Learned estimates of DFT results for materials that may not exist (not calculations):

* Ti3Pd5–In2AsP(001) interface: ML-r2SCAN with HSE06 band edges (remark: this method failed a lab check) ΦBn -0.02 eV
* MgPd–SiGe(100) interface: ML-r2SCAN with HSE06 band edges (remark: this method failed a lab check) ΦBn 0.65 eV
* Cr3Ge on InP(001): ML-r2SCAN with HSE06 band edges (remark: this method failed a lab check) ΦBn 0.38 eV
* RhGa on β-Ga2O3(-201): ML-r2SCAN with HSE06 band edges (remark: this method failed a lab check) ΦBn 0.54 eV
* VSb2–AlGaSb2(110) interface: ML-r2SCAN with HSE06 band edges (remark: this method failed a lab check) ΦBn 0.53 eV
* ScSb–ZnO(10-10) interface: ML-r2SCAN with HSE06 band edges (remark: this method failed a lab check) ΦBn -0.28 eV
* MoP–ZnO(000-1) interface: ML-r2SCAN with HSE06 band edges (remark: this method failed a lab check) ΦBn -0.24 eV
* NiSi2–Ge(110) interface: ML-r2SCAN with HSE06 band edges (remark: this method failed a lab check) ΦBn 0.54 eV
* YCu2 on Ge(111): ML-r2SCAN with HSE06 band edges (remark: this method failed a lab check) ΦBn 0.35 eV
* TiSb–3C-SiC(100) interface: ML-r2SCAN with HSE06 band edges (remark: this method failed a lab check) ΦBn 0.24 eV
* ScGa2–Cd2SeTe(001) interface: ML-r2SCAN with HSE06 band edges (remark: this method failed a lab check) ΦBn -0.12 eV
* HfSn–ZnO(10-10) interface: ML-r2SCAN with HSE06 band edges (remark: this method failed a lab check) ΦBn -0.35 eV
* Pd2Ge–Si(100) interface, with Ge segregated at the interface: ML-r2SCAN with HSE06 band edges (remark: this method failed a lab check) ΦBn 0.56 eV
* TiC–Si(111) interface: ML-r2SCAN with HSE06 band edges (remark: this method failed a lab check) ΦBn 0.34 eV
* Be4B–AlGaN2(000-1) interface: ML-r2SCAN with HSE06 band edges (remark: this method failed a lab check) ΦBn 1.39 eV
* NiZn–CdTe(001) interface: ML-r2SCAN with HSE06 band edges (remark: this method failed a lab check) ΦBn 0.34 eV
* PdSn–F-terminated diamond(111) interface: ML-r2SCAN with HSE06 band edges (remark: this method failed a lab check) ΦBn 0.83 eV
* Zr3Au–ZnS(110) interface: ML-r2SCAN with HSE06 band edges (remark: this method failed a lab check) ΦBn 0.97 eV
* NiSi–α-Ga2O3(0001) interface: ML-r2SCAN with HSE06 band edges (remark: this method failed a lab check) ΦBn 0.44 eV
* V3Si–N-terminated diamond(100) interface: ML-r2SCAN with HSE06 band edges (remark: this method failed a lab check) ΦBn 3.37 eV
* V5Si3–6H-SiC(000-1) interface: ML-r2SCAN with HSE06 band edges (remark: this method failed a lab check) ΦBn 1.26 eV
* Pt3Zn on ZnO(10-10): ML-r2SCAN with HSE06 band edges (remark: this method failed a lab check) ΦBn 0.32 eV
* FeNi3 on Ge(111): ML-r2SCAN with HSE06 band edges (remark: this method failed a lab check) ΦBn 0.63 eV
* PtAl2–diamond(111) interface: ML-r2SCAN with HSE06 band edges (remark: this method failed a lab check) ΦBn 4.48 eV
* V3Sb–In2AsP(001) interface: ML-r2SCAN with HSE06 band edges (remark: this method failed a lab check) ΦBn 0.02 eV
* Sc2Pt on H-terminated diamond(111): ML-r2SCAN with HSE06 band edges (remark: this method failed a lab check) ΦBn 4.27 eV
* RuO2–O-terminated diamond(110) interface: ML-r2SCAN with HSE06 band edges (remark: this method failed a lab check) ΦBn 3.57 eV
* WRh3–O-terminated diamond(100) interface: ML-r2SCAN with HSE06 band edges (remark: this method failed a lab check) ΦBn 3.22 eV
* Ta2Se–GaN(0001) interface: ML-r2SCAN with HSE06 band edges (remark: this method failed a lab check) ΦBn 0.24 eV
* BaSi–AlN(0001) interface: ML-r2SCAN with HSE06 band edges (remark: this method failed a lab check) ΦBn 1.80 eV
* YRh5–c-BN(110) interface: ML-r2SCAN with HSE06 band edges (remark: this method failed a lab check) ΦBn 2.82 eV
* Yb3Ge5–diamond(100) interface: ML-r2SCAN with HSE06 band edges (remark: this method failed a lab check) ΦBn 4.47 eV